Machine-learning estimates, not calculations

Crystal, Symmetry, Case, Theory, Migration barrier [eV]
bixbyite yttria, -, "N diffusing interstitially, singly positive", estimated r2SCAN meta-GGA, 1.59
bixbyite scandia, -, "N diffusing interstitially, singly positive", ML-r2SCAN meta-GGA, 1.49
cadmium telluride, -, "Ti–vacancy pair moving on the Cd sublattice, net charge 0", estimated r2SCAN meta-GGA, 1.36
rock-salt titanium monocarbide, -, Ru–vacancy pair moving on the Ti sublattice, estimated r2SCAN meta-GGA, 4.96
rhombohedral yttrium oxyfluoride, -, "Br diffusing interstitially, singly positive", ML-estimated r2SCAN meta-GGA, 1.27
tetragonal zirconium dioxide, -, "Ca diffusing interstitially, doubly positive", surrogate HSE06 hybrid DFT, 2.14
HfO2, P21/c, "Au migration by the interstitial mechanism, monoclinic, charge +1", surrogate r2SCAN meta-GGA, 2.51
AlAs, F-43m, "Ta migration by the vacancy mechanism, zinc-blende, on Al's site, paired with a vacancy of Al, charge -2", ML-predicted r2SCAN meta-GGA, 2.19
θ-aluminum oxide, -, "Ta–vacancy pair moving on the Al sublattice, singly negative", estimated r2SCAN meta-GGA, 2.75
orthorhombic disilicon dinitride oxide, -, "Te diffusing interstitially, doubly positive", ML-r2SCAN meta-GGA, 0.99
gallium antimonide, -, "Pd diffusing interstitially, singly positive", ML-predicted r2SCAN meta-GGA, 0.25
zinc(II) selenide, -, "Sc–vacancy pair moving on the Zn sublattice, singly negative", ML-estimated HSE06 hybrid DFT, 1.47